formula	space group	system	method	result
KYSe2	R-3m	-	ML-r2SCAN+rVV10 and r2SCAN	total integrated IR intensity 946 km/mol
K2Pd2Ge	R-3m	-	ML-r2SCAN+rVV10	calculated density 3.96 g cm⁻³
PdCu7Zn4	Pm	-	ML-r2SCAN	energy of the lowest-lying plasmon 12.1 eV
Mg2In2Te3S2	P-3m1	-	ML-r2SCAN+rVV10	energy offset of the second conduction band from the first 0.28 eV
AgMg2LaTe4	Cm	neutral point defect v_Te	ML-r2SCAN	ΔM_tot per vacancy 0.002 Bohr magnetons
BeZrN2	Pna2_1	-	ML-r2SCAN	highest thickness-shear piezoelectric coupling K² 12.7 %
ScTa3GaSn3B8	P1	-	ML-r2SCAN	lowest Drude plasma frequency 2.25 eV
Rb3Tl3MnBr8	R-3m	-	ML-r2SCAN+U+rVV10 shifted to the HSE06 gap	ordinary refractive index at 589 nm 1.88